Rough figures, taken from calculations and perturbed at random.

When the nitrogen–tantalum complex (N_O–Ta_Hf) in polar orthorhombic hafnium oxide (Pca21) (remark: some electrons of N_O–Ta_Hf(-6) may be the host's own; N_O–Ta_Hf(-6) may not be converged; some electrons of N_O–Ta_Hf(-8) may be the host's own; N_O–Ta_Hf(-8) may not be converged) is treated with approximate DFT-HSE06, the (6-/8-) charge transition level above the VBM is about 5.93 eV.
The short answer is that the approximate DFT-HSE06 metastable (2+/1+) charge transition level below the CBM for N on O's site next to Si on Hf's site in HfZrO4 (Pc, an ordered alloy) is 3.26 eV.
Our approximate DFT-HSE06 estimate of the (1-/2-) charge transition level above the VBM for the manganese–zinc complex (Mn_Ga–Zn_Ga) in gallium nitride (GaN) is 2.0 eV.
Turning to the carbon–germanium complex (C_O–Ge_Ga) in beta-gallium oxide, the approximate DFT-r2SCAN lowest energy found at a separation of 4.34 Å relative to the nearest-neighbor pair (charge state -1) amounts to 0.9 eV.
The table lists the approximate dielectric-dependent hybrid with spin–orbit coupling Ec(β-Ga2O3) - Ec(β-Al0.25Ga1.75O3) for β-Al0.25Ga1.75O3/β-Ga2O3 on a (010) β-AlIn0.25Ga0.75O3 substrate as -0.07 eV.
For reference, the approximate DFT-HSE06 pair binding energy (neutral defects, positive if bound) for the boron–oxygen complex (B_Si–O_i) in zincblende Si0.5Ge0.5 (modeled as an ordered alloy) (remark: B_Si(-1) can rearrange into a lower defect) is 0.42 eV.
Method: approximate DFT-HSE06; property: pair binding energy (neutral defects, positive if bound); structure: the aluminum–scandium complex (Al_Hf–Sc_Hf) in ordered Hf0.5Zr0.5O2 (Pc, modeled as an ordered alloy) (remark: the host may rearrange around Al_Hf–Sc_Hf(0)); value: about 1.29 eV.
In this work, the p-type Schottky barrier for ThSe (100) on top of ScF3 (100) (remark: this method failed a lab check: a barrier's change between two metals on one substrate) at the approximate r²SCAN+rVV10 with HSE06 band edges level is about 7.67 eV.
Approximate r²SCAN (VASP, relaxed, k points: 3) dopant segregation energy referenced to the bulk for Ga for Ge in the film (site 15, with 6 Ti, 1 Ge and 1 Si as neighbours) at a contact of amorphous Ti0.50(Si,Ge)0.50 on Si0.5Ge0.5, wide sample 3: 0.08 eV.
